Estimates, from a fitted model

For each compound: ML-estimated Debye temperature [K]; ML-estimated melting point [kelvin]; ML-estimated total thermal conductivity [W m⁻¹ K⁻¹]; ML-estimated formation enthalpy [eV/atom]; ML-estimated shear modulus G [GPa]
AlSi, 504 956 23.2 0.00 47.2
Ce0.47Ho0.53, 141 1197 9.2 -0.05 17.2
Li3Ge4P2, 344 890 3.06 -0.33 26.9
Ni2Sn, 309 1326 29.7 -0.23 49.5
CuGeAs, 283 868 6.9 -0.07 34.9
BAl (P6_3/mmc), 745 1503 171 -0.12 84
Co0.03Ni0.97Si, 499 1255 47.9 -0.45 81
YbHfNbVAg, 206 1304 10.3 -0.08 36.0
CLaI4 (C2/c), 120 795 0.91 -0.84 8.0
As0.6P0.4, 258 885 9.1 -0.02 23.8
Yb2Ga10Co3 (P4/mbm), 306 1090 19.8 -0.42 53
GdInRh2 (Fm-3m), 257 1762 31.9 -0.74 47.6
KMn4Ta3O12, 421 1751 2.27 -2.67 61
chromium diarsenide (CrAs2), 431 1324 6.4 -0.22 83
Pd0.01Ni0.99 (P6_3/mmc), 454 1701 148 -0.01 80
Ga0.92In0.08Sb (F-43m), 262 905 11.0 -0.20 31.6